# Estimates from a network trained on simulations for possibly hypothetical materials

β-Ga₂O₃/β-Ga₀.₇₅Al₁.₂₅O₃ interface, (−201) orientation, at the in-plane lattice constant of β-Al₀.₇₅In₀.₂₅GaO₃ by an ML model of a dielectric-dependent hybrid+SOC (remark: this method failed a lab check) -> hole barrier from β-Ga₂O₃ into β-Al₁.₂₅Ga₀.₇₅O₃ 0.28 eV
BaO₄Y₂ (space group Pmna) by ML-HSE -> ε_inf 3.75
crystalline Ta3Zr on amorphous HfO2 by ML-r²SCAN (remark: a learned potential made the glass; this method failed a lab check) -> gate electrode EWF 3.68 eV
AsAu₂Ca₂V (space group P-6m2) by ML-r2SCAN+rVV10 -> predicted band gap 0.00 eV
Ga₂Ni₂RhSr₄ (space group P2) by ML-r²SCAN -> shear modulus G 17.4 GPa
Er₂PbPt₂Y₃(001) slab (space group I-42m) by ML-r²SCAN -> vacuum work function 3.69 eV
Zr(0001)/NaTaO₃(010) by ML-r2SCAN+rVV10 (remark: this method failed a lab check) -> separation work 1.38 J/m²
Hf-Nb-O-N glass (cation ratio Hf:Nb = 88:12, N/(N+O) = 0.49) by ML-r²SCAN (remark: a learned potential made the glass) -> static dielectric constant 25.9
Ta₂Si in contact with β-Ga₂O₃(100) by ML-r2SCAN with HSE06 band edges (remark: this method failed a lab check) -> Schottky barrier Φn 0.28 eV
Li₈O₆Os (space group P321) by ML-r²SCAN -> ΔEf -1.84 eV per atom
PbSn on Al₂O₃ by ML-r²SCAN (remark: a learned potential made the glass) -> work of adhesion Wad for rigid separation 0.31 J/m²
BiO₆SeY (space group P-31c) by ML-r²SCAN -> shear modulus G 66 GPa